| Crystal | Space group | System | Theory | Remark | Result |
|---|---|---|---|---|---|
| tetragonal Co$_{2}$Mn$_{2}$VTiGe$_{2}$ | P$\bar{4}$m2 | - | ML-r²SCAN | - | estimated VBM–CBM gap 0.0 eV |
| trigonal As$_{2}$Te (01$\bar{1}$1) | P$\bar{3}$m1 | - | ML-r²SCAN | - | work function φ 4.6 eV |
| orthorhombic AlTeI | Pmn2$_{1}$ | - | ML-HSE | - | estimated VBM–CBM gap 3.1 eV |
| tetragonal V-Ni-Al compound VNi$_{2}$Al$_{5}$ | I4/mmm | V–Ni antisite pair, charge: 0 | ML-r²SCAN | - | antisite pair formation energy (nearby sites) 1.0 eV |
| orthorhombic Sn$_{2}$Ni$_{6}$Be$_{5}$Zr$_{4}$B$_{3}$ (010) | Cmmm | - | ML-r²SCAN | - | surface energy per unit area 1.4 J m⁻² |
| triclinic Ca$_{12}$H$_{12}$BN$_{8}$O$_{4}$PbRe | P$\bar{1}$ | - | ML-r2SCAN+rVV10 | - | enthalpy of formation -1.3 eV per atom |
| YbTa2VSi9Ni | P-1 | - | ML-r²SCAN | - | shear modulus 107 GPa |
| CaMg3Te4 | R-3m | - | ML-r²SCAN | - | enthalpy of formation -1.2 eV per atom |
| AuZn(100)/PbS(100), fit 2 | - | - | ML-r2SCAN+rVV10 with HSE06 band edges | this method failed a lab check | n-type barrier height -0.2 eV |
| monoclinic Cd$_{2}$V$_{2}$CaN$_{4}$O$_{2}$ | P2$_{1}$/m | - | ML-r²SCAN | - | estimated VBM–CBM gap 1.5 eV |
| monoclinic Ga$_{9}$Ti$_{2}$O$_{19}$B | Cm | - | ML-r²SCAN | - | hole effective mass 8 m_e |
| InCdO2Br | P1 | - | ML-r2SCAN+rVV10 | - | electron effective mass m* 0.23 m_e |